Estimates, from a fitted model

Columns: ML-estimated fundamental band gap [electron volts]; ML-estimated thermal conductivity [W/(m K)]
Ba₃MgSi₂O₈, 6.79 2.6
LiSiVO, 0.62 7.4
Mo₀.₉₅V₀.₀₅S₂, 1.78 56
ordered CsTe₀.₅S₁.₅, 2.40 0.59
CaCu₃Hf₄O₁₂, 2.25 2.7
Mn₀.₀₃Cd₀.₉₇Br₂, 4.48 1.4
Ag2Hg0.4Cd0.6SnTe4, 0.50 0.67
RbSb3(SO6)2, 4.29 1.8
RbHS₀.₉₄O₀.₀₆, 4.06 1.1
Rb₂GaP₃H₂O₁₁, 6.36 1.2
Cs2Zn3Te4, 2.71 0.76
MoSe0.8O1.2, 1.45 22
RbSm₇P₄O₂₁, 6.38 1.9
GeS₀.₄₈Se₀.₅₂, 1.34 1.5
LiAg₃As₀.₀₅V₀.₉₅S₄, 1.62 0.71
Cs₄CdP₂I₁₂, 1.75 0.31